TlCuO (thallium copper oxide) (P4/nmm, #129) by ML-r2SCAN+U → effective mass of holes 1.06 m_e
NiH₂₃C₂₇N₉ (R3c, #161) by an ML model of a calculation of effective masses (r2SCAN on HSE06's structure, without spin-orbit coupling) → direction-averaged hole mass 8.9 m_e
Cs₂RbK₃H₆ (cesium rubidium potassium hydride) (C2/m, #12) by ML-r2SCAN+rVV10 → effective mass of holes 1.26 m_e
C₄H₄ClN₃ (P2₁/c, #14) by ML-r2SCAN+rVV10 → effective mass of holes 6.3 m_e
ZnGe₂O₅ (P1̄, #2) by ML-r2SCAN+rVV10, averaged at 300 K → direction-averaged hole mass 3.7 m_e
MnTeO₃ (Pmma, #51) by ML-r2SCAN+rVV10 → effective mass of holes 2.49 m_e
SrHgGeS₄ (Ama2, #40) by ML-r2SCAN+rVV10 → effective mass of holes 1.08 m_e
CrI2·2H2O (C2/m) by ML-r2SCAN+U → effective mass of holes 1.78 m_e
Sr₂Zn(AsO₄)₂ (C2/m, #12) by ML-r²SCAN → effective mass of holes 3.8 m_e
P₂H₅O₂Ga (R3̄, #148) by ML-r2SCAN+rVV10 → effective mass of holes 2.99 m_e
CaCdBi₂Pb₂S₇ (Imma, #74) by ML-r2SCAN+rVV10 → effective mass of holes 0.39 m_e
Ag₆SrF₈ (silver strontium fluoride) (R3̄, #148) by ML-r2SCAN+U → effective mass of holes 15.8 m_e